ML-r²SCAN predicts that Ca2SrTeO6 in C2/m, #12 (temperature: 300) has a mean lattice thermal conductivity with one isotope of each element at 300 K by the Boltzmann equation in r2SCAN of 2.87 W/(m K).

ML-r²SCAN gives CuInCr4S8 in F-43m (at 300 K) an isotopically pure lattice thermal conductivity of 12.4 W/(m K).

ML-r²SCAN gives the calcium tin oxide Ca2Sn3O8 in R-3m, #166 (temp. 300 K) an isotopically pure lattice thermal conductivity of 13.5 W/(m K).

ML-r²SCAN+rVV10 predicts that LiZn8GaSe2S8 in P2/m, #10 (temperature: 300) has a mean lattice thermal conductivity with one isotope of each element at 300 K by the Boltzmann equation in r2SCAN of 10.0 W/(m K).

ML-r²SCAN gives the calcium magnesium plutonium nitride Ca2Mg2PuN4 in C2/m, #12 (temperature: 300) a mean lattice thermal conductivity with one isotope of each element at 300 K by the Boltzmann equation in r2SCAN of 6.7 W/(m K).

ML-r²SCAN gives the calcium gadolinium tantalum oxide Ca2GdTaO6 in P2_1, #4 (temp. 300 K) an isotopically pure lattice thermal conductivity of 2.21 W/(m K).

ML-r²SCAN gives the strontium calcium iron nitride SrCaFeN2 in P4/mnc, #128 (temp. 300 K) an isotopically pure lattice thermal conductivity of 8.1 W/(m K).

ML-r²SCAN gives Rb3SnO3(NH2) in P-1, #2 (temp. 300 K) an isotopically pure lattice thermal conductivity of 0.99 W/(m K).

ML-r²SCAN gives Cs4MgSnBi2Ni2 in C2/m, #12 a mean lattice thermal conductivity with one isotope of each element at 300 K by the Boltzmann equation in r2SCAN of 0.40 W/(m K).

ML-r²SCAN predicts that the zinc molybdenum nitride ZnMoN2 in P6_3/mmc, #194 has a mean lattice thermal conductivity with one isotope of each element at 300 K by the Boltzmann equation in r2SCAN of 15.3 W/(m K).

ML-r²SCAN predicts that Cs3MnH5 in I4/mcm (at 300 K) has an isotopically pure lattice thermal conductivity of 0.93 W/(m K).

ML-r²SCAN+rVV10 gives TlSmS2 in R-3m (at 300 K) an isotopically pure lattice thermal conductivity of 1.87 W/(m K).

ML-r²SCAN predicts that ZnTiO3 in R-3 has a mean lattice thermal conductivity with one isotope of each element at 300 K by the Boltzmann equation in r2SCAN of 5.9 W/(m K).

ML-r²SCAN+U gives CaFe2(As2O7)2 in P-1, #2 (temp. 300 K) an isotopically pure lattice thermal conductivity of 2.17 W/(m K).

ML-r²SCAN+U gives the lanthanum zinc cobalt oxide La2ZnCoO6 in R-3, #148 (temp. 300 K) an isotopically pure lattice thermal conductivity of 2.24 W/(m K).

ML-r²SCAN+rVV10 gives the magnesium beryllium gallium telluride Mg3Be3Ga4Te9 in P-1, #2 (temperature: 300) a mean lattice thermal conductivity with one isotope of each element at 300 K by the Boltzmann equation in r2SCAN of 3.3 W/(m K).

ML-r²SCAN+rVV10 gives the magnesium zinc phosphide Mg2ZnP2 in Cmc2_1, #36 (temp. 300 K) an isotopically pure lattice thermal conductivity of 2.35 W/(m K).

ML-r²SCAN gives InBrF2 in Imma (at 300 K) an isotopically pure lattice thermal conductivity of 2.72 W/(m K).

ML-r²SCAN+rVV10 gives Tl6Zn15SnTe16Pb6S9 in P-1 (temperature: 300) a mean lattice thermal conductivity with one isotope of each element at 300 K by the Boltzmann equation in r2SCAN of 0.45 W/(m K).

ML-r²SCAN+rVV10 predicts that the rubidium sodium lithium selenide Rb2NaLiSe2 in Ibam, #72 (temperature: 300) has a mean lattice thermal conductivity with one isotope of each element at 300 K by the Boltzmann equation in r2SCAN of 1.54 W/(m K).

ML-r²SCAN predicts that Ba6CdHg2O9 in P-3m1 (at 300 K) has an isotopically pure lattice thermal conductivity of 1.85 W/(m K).

ML-r²SCAN gives Cs2Te2O5 in Pbca a mean lattice thermal conductivity with one isotope of each element at 300 K by the Boltzmann equation in r2SCAN of 0.56 W/(m K).

ML-r²SCAN predicts that Na2TbWO4(PO4) in Ibca, #73 has a mean lattice thermal conductivity with one isotope of each element at 300 K by the Boltzmann equation in r2SCAN of 1.35 W/(m K).

ML-r²SCAN predicts that AgBSe2 in I-42d (at 300 K) has an isotopically pure lattice thermal conductivity of 1.20 W/(m K).